These calculated values have been blurred a little, so none is exact

With approximate HSE06, we obtain for the 1NN complex of one Be atom in place of a host Ga atom with Ga at a site normally held by Sb in zinc-blende GaSb (remark: Ga_Sb(0) may not be converged) a binding energy in the neutral charge state of 0.33 eV.
With approximate HSE06, we obtain for Be at a C site next to a P_C substitution in cubic diamond (C) a E_B (neutral) of 4.96 eV.
Calculations on interstitial O next to interstitial O in polar orthorhombic HfO2 with approximate HSE06 yield a binding energy (positive if they attract) (O_i(-2) + O_i(0) → O_i–O_i(-2)) of 0.02 eV.
With approximate HSE06, we obtain for Si on C's site next to Si on C's site in 4H-SiC an energy lowering upon pairing, Si_C(+1) + Si_C(+1) → Si_C–Si_C(+2) of 1.36 eV.
Calculations on an O interstitial beside a S atom occupying an O site in quartz (SiO2) (space group P3221) with approximate HSE06 yield a binding energy (positive if they attract) (between neutral defects) of 2.65 eV.
With approximate HSE06, we obtain for Ge on Zr's site next to a vacancy of Zr in monoclinic ZrO2 (space group P21/c) (remark: the host may rearrange around Ge_Zr–v_Zr(0); the host may rearrange around v_Zr(0); v_Zr can rearrange into a lower defect) a binding energy for Ge_Zr(0) + v_Zr(0) → Ge_Zr–v_Zr(0) of 0.76 eV.
With approximate HSE06, we obtain for the 1NN complex of In occupying one Si site with Ni at an interstitial site in silicon a binding energy (positive if they attract) (In_Si(-1) + Ni_i(0) → In_Si–Ni_i(-1)) of 0.32 eV.
Calculations on a nearest-neighbor pair of tin on the germanium site and a sulfur atom occupying a germanium site in α-Ge with approximate HSE06 yield a binding energy (attraction positive) for S_Ge(+2) + Sn_Ge(0) → S_Ge–Sn_Ge(+2) of 0.62 eV.
Calculations on the nearest-neighbour configuration of a vacancy left by a missing O atom and a vacancy on the Ga sublattice in crystalline InGaZnO4, with Ga and Zn ordered in rows with approximate HSE06 (remark: v_Ga(-2) can rearrange into a lower defect; v_Ga can rearrange into a lower defect) yield a binding energy (attraction positive) for v_Ga(-2) + v_O(+2) → v_Ga–v_O(0) of 2.56 eV.
With approximate HSE06, we obtain for the Al_Ga-Al_Ga complex in wurtzite GaN a binding energy for all-neutral constituents of 0.46 eV.
Calculations on gallium in place of one arsenic atom beside a copper atom occupying a gallium site in zinc-blende GaAs (space group F-43m) with approximate HSE06 (remark: Cu_Ga–Ga_As can rearrange into a lower defect) yield a neutral binding energy of 1.25 eV.
Calculations on the nearest-neighbour pair of substitutional F on the O site and F substituting for O in tetragonal SrTiO3 with approximate HSE06 (remark: sensitive to the host's soft mode; the perfect host can distort, which the reference lacks) yield a reaction energy gain for F_O(+1) + F_O(+1) → F_O–F_O(+2) of -0.24 eV.
Calculations on one P atom in place of a host Si atom next to a vacant O site in HfSiO4 (space group I41/amd) with approximate HSE06 yield a neutral-state association energy of 2.23 eV.
With approximate HSE06, we obtain for In on Ga's site next to Li on Ga's site in β-Ga2O3 (space group C2/m) a binding energy of the neutral pair of 0.12 eV.
With approximate HSE06, we obtain for Ga on the Al site next to Hf in place of one Al atom in wurtzite AlN a binding energy associated with Ga_Al(0) + Hf_Al(0) → Ga_Al–Hf_Al(0) of -0.46 eV.
With approximate HSE06, we obtain for the nearest-neighbour pair of F occupying one O site and F occupying one O site in α-Al2O3 a binding energy of the -2 complex of 0.75 eV.
Calculations on Al in place of one Zr atom paired with a Ta atom occupying a Hf site in Hf0.5Zr0.5O2 in hafnia's polar orthorhombic form, with Hf and Zr in alternate (001) planes with approximate HSE06 yield a binding energy (positive if they attract) (Al_Zr(-1) + Ta_Hf(-1) → Al_Zr–Ta_Hf(-2)) of 0.41 eV.
With approximate HSE06, we obtain for a copper atom occupying a zinc site next to a zinc vacancy in wurtzite ZnO (space group P63mc) a neutral complex dissociation energy of 0.33 eV.
With approximate HSE06, we obtain for a N atom occupying an O site next to a missing Sc atom in cubic Sc2O3 a pair binding energy (N_O(0) + v_Sc(0) → N_O–v_Sc(0)) of 4.35 eV.
With approximate HSE06, we obtain for the nearest-neighbour pair of an empty Si lattice site and the O interstitial in beta-Si3N4 (space group P63/m) (remark: the host may rearrange around v_Si–O_i(-6); v_Si–O_i(-6) may not be converged; v_Si–O_i can rearrange into a lower defect; v_Si(-4) may not be converged; v_Si can rearrange into a lower defect; the host may rearrange around O_i(-2)) a binding energy (positive if they attract) (v_Si(-4) + O_i(-2) → v_Si–O_i(-6)) of -1.97 eV.